A fitted model's guesses

CaLaCu (I4mm), (111) surface; ML-r²SCAN; work function: 2.82 eV
CaBiZnPO6(001) (P21/m); ML-r²SCAN; surface energy: 0.68 J m-2
MgCd4GaAlO8 (Pm); ML-HSE; predicted VBM–CBM gap: 2.26 eV
Sc3Hf2Al4N3(01-12) (R-3m); ML-r²SCAN; surface energy: 1.45 J m-2